Rough figures, taken from calculations and perturbed at random

SiO2 [P3221], S migration by the interstitial mechanism, α-quartz, charge -2
functional: approximate r2SCAN
long-range migration barrier (along [0 0 1]): 0.43 eV

fcc Ir, Al(Ir) diffusing via V(Ir)
functional: approximate r2SCAN
migration enthalpy (in all three dimensions): 2.52 eV

ZnSe [F-43m], Co on interstitial sites with charge +1, zinc-blende, unpaired electrons: 2
functional: approximate r2SCAN
migration energy (in all three dimensions): 0.8 eV

Si2N2O, Cl(i) in the +1 charge state, orthorhombic
functional: approximate r2SCAN
rate-limiting migration barrier (along [0 0 1]): 0.87 eV

zinc-blende ZnS, diffusing La interstitials [+3]
functional: approximate HSE06
diffusion barrier (in all three dimensions): 0.73 eV

YF3 [Pnma], interstitial Ga diffusion, orthorhombic, charge +1
functional: approximate r2SCAN
migration energy (along [0 1 0]): 0.65 eV

rutile TiO2, Ti-site Al with an adjacent Ti vacancy with charge -5
functional: approximate r2SCAN
remark: The guest and the vacancy have formal charges of one sign, so they may repel, and be kept together only by the definition
long-range migration barrier (in all three dimensions): 1.16 eV

SiC [F-43m], Sn migration by the vacancy mechanism, 3C, on Si's site, paired with a vacancy of Si, charge -1, unpaired electrons: 1
functional: approximate r2SCAN
remark: The final single points moved r2SCAN's barrier by -0.13 eV, so it depends on the k-points, or on which electronic state a run finds; At the lowest form or the saddle a carrier is only weakly bound, and spreads over much of the supercell
diffusion barrier (in all three dimensions): 4.47 eV

monoclinic HfO2, Be on interstitial sites [+2]
functional: approximate HSE06
kinetic barrier to long-range diffusion (along [0 0 1]): 0.11 eV

BeO, -3 state of Na_Be bound to a nearest-neighbour Be vacancy, wurtzite
functional: approximate r2SCAN
remark: The guest and the vacancy have formal charges of one sign, so they may repel, and be kept together only by the definition
activation energy for migration (within the (0 0 1) plane): 2.03 eV

θ-Al2O3, +2 state of Zn atom at an interstitial site
functional: approximate HSE06
diffusion barrier (along [0 1 0]): 0.91 eV

SrTiO3, Sb interstitial in the +3 charge state, tetragonal
functional: approximate r2SCAN
remark: At the highest saddle the closed shell isn't the lowest electronic state
migration barrier (in all three dimensions): 2.59 eV

ZrO2 [P21/c], migration of interstitial sulfur, monoclinic, charge -2
functional: approximate HSE06
remark: r2SCAN's barrier changed by +0.90 eV from the smaller supercell to the larger, so it may not be converged in the cell's size; The r2SCAN search in 240 sites also met a path whose top is at only about 1.1 eV
migration barrier (within the (1 0 0) plane): 2.17 eV

CaF2 [Fm-3m], migration of interstitial gallium, fluorite-type, charge +1
functional: approximate HSE06
energy barrier for diffusion (excluding formation) (in all three dimensions): 2.05 eV

ZrN [Fm-3m], Cu migration by the vacancy mechanism, rock-salt, on Zr's site, paired with a vacancy of Zr
functional: approximate r2SCAN
migration enthalpy (in all three dimensions): 3.1 eV

InGaAs2 [P-4m2], S on the As site paired with a As vacancy in charge state +2, ordered zinc-blende
functional: approximate HSE06
remark: The search reached its limit of time before it had tried every likely hop, so a lower path is likelier than usual; The guest and the vacancy have formal charges of one sign, so they may repel, and be kept together only by the definition
migration energy (along [0 1 0]): 1.99 eV